Surrogate-model predictions for possibly hypothetical materials:

ML-DFT (r2SCAN) run on Tc3W on amorphous HfO2 (remark: a learned potential made the glass; this method failed a lab check) finished: Φ_m,eff = 4.03 eV
ML-DFT (r2SCAN) run on Co3Cu on top of amorphous Al2O3 (remark: a learned potential made the glass; this method failed a lab check) finished: Φ_m,eff = 4.29 eV
ML-DFT (r2SCAN) run on AuSc on top of amorphous HfSiO4 (remark: a learned potential made the glass; this method failed a lab check) finished: Φ_m,eff = 3.80 eV
ML-DFT (r2SCAN) run on crystalline Ni3Ir on top of amorphous Al2O3 (remark: a learned potential made the glass; this method failed a lab check) finished: Φ_m,eff = 4.99 eV
ML-DFT (r2SCAN) run on crystalline Hf3TaN4 on amorphous ZrO2 (remark: a learned potential made the glass; this method failed a lab check) finished: Φ_m,eff = 4.08 eV
ML-DFT (r2SCAN) run on crystalline Zr3ScTi4 on amorphous ZrO2 with 4.5 O/nm² between them (remark: a learned potential made the glass; this method failed a lab check) finished: Φ_m,eff = 3.50 eV
ML-DFT (r2SCAN) run on HfLa on top of amorphous HfO2 (remark: a learned potential made the glass; this method failed a lab check) finished: Φ_m,eff = 3.30 eV
ML-DFT (r2SCAN) run on Tl3Cu on top of amorphous HfSiO4 (remark: a learned potential made the glass; this method failed a lab check) finished: Φ_m,eff = 4.03 eV
ML-DFT (r2SCAN) run on TaHf on top of amorphous SiO2 (remark: a learned potential made the glass; this method failed a lab check) finished: Φ_m,eff = 3.80 eV
ML-DFT (r2SCAN) run on Ru3Pt on amorphous Al2O3 (remark: a learned potential made the glass; this method failed a lab check) finished: Φ_m,eff = 4.79 eV
ML-DFT (r2SCAN) run on crystalline HfC on amorphous HfSiO4 (remark: a learned potential made the glass; this method failed a lab check) finished: Φ_m,eff = 4.71 eV
ML-DFT (r2SCAN) run on crystalline CuN on top of amorphous ZrO2, with 4.5 O/nm² at the interface (remark: a learned potential made the glass; this method failed a lab check) finished: Φ_m,eff = 4.86 eV
ML-DFT (r2SCAN) run on crystalline Zr3Ta on top of amorphous HfO2, with 4.5 O/nm² at the interface (remark: a learned potential made the glass; this method failed a lab check) finished: Φ_m,eff = 3.60 eV
ML-DFT (r2SCAN) run on largely disordered LuZr on amorphous HfO2 with 2 O/nm² between them (remark: a learned potential made the glass; this method failed a lab check) finished: Φ_m,eff = 3.40 eV
ML-DFT (r2SCAN) run on crystalline Zr3W on amorphous ZrO2 (remark: a learned potential made the glass; this method failed a lab check) finished: Φ_m,eff = 3.62 eV
ML-DFT (r2SCAN) run on crystalline W3Os on top of amorphous HfO2 (remark: a learned potential made the glass; this method failed a lab check) finished: Φ_m,eff = 4.19 eV